Surrogate-model predictions

CoCr2O4(110) [Fd-3m] with a NbP(101) [I4_1md] overlayer by estimated r²SCAN+rVV10 (remark: this method failed a lab check: work of separation) => separation work 2.71 J/m²
NiAs(10-10) [P6_3/mmc] with an YGe(001) [Cmcm] overlayer by estimated r²SCAN+rVV10 => separation work 1.82 J/m²
C2/m Sr2Ru3O10(100) on Fm-3m Al(100) by estimated r²SCAN+rVV10 => separation work 3 J/m²
K2Pt(110) [Fm-3m] with a Ta2GaC(0001) [P6_3/mmc] overlayer by estimated r²SCAN+rVV10 (remark: this method failed a lab check: work of separation) => separation work 1.99 J/m²
P63/mmc VP(10-10) on Fm-3m Pd(100) by estimated r²SCAN+rVV10 => separation work 3.72 J/m²
Rh(111)/W-ended W2B(001) (CuAl2 structure) interface by estimated r²SCAN+rVV10 (remark: this method has passed no lab check, and failed one on pairs that react) => ideal work of separation (W_sep) 6.26 J/m²
Nb(111) [Im-3m] with a MoO2(010) [P2_1/c] overlayer by estimated r²SCAN+rVV10 => separation work 3.41 J/m²
NdTe(100) [Fm-3m] with an AuSn4(010) [Ccce] overlayer by estimated r²SCAN+rVV10 => separation work 1.21 J/m²
Ca3SiO(100) [Pnma] with a RbHgF3(110) [Pm-3m] overlayer by estimated r²SCAN+rVV10 => separation work 3.13 J/m²
BiInO3(010) [Pna2_1] with a Mo3B2(201) [P4/mbm] overlayer by estimated r²SCAN+rVV10 (remark: this method failed a lab check: work of separation) => separation work 2.47 J/m²
MgCN2(01-12) [R-3m] with an InTaO4(010) [P2/c] overlayer by estimated r²SCAN+rVV10 => separation work 1.17 J/m²
TiRu(111) [Pm-3m] with a ZrNi3(0001) [P6_3/mmc] overlayer by estimated r²SCAN+rVV10 => separation work 4.01 J/m²
Pa-3 PdSb2(100) on I4/mcm V5Si3(100) by estimated r²SCAN+rVV10 => separation work 2.84 J/m²
MgCu2(100) [Fd-3m] with a LaPb3(100) [Pm-3m] overlayer by estimated r²SCAN+rVV10 => separation work 2.04 J/m²
Fm-3m ThP(100) on I-4 ZnAl2Te4(100) by estimated r²SCAN+rVV10 (remark: this method failed a lab check: work of separation) => separation work 0.66 J/m²
Ir(111) [Fm-3m] with an In(101) [I4/mmm] overlayer by estimated r²SCAN+rVV10 => separation work 3.18 J/m²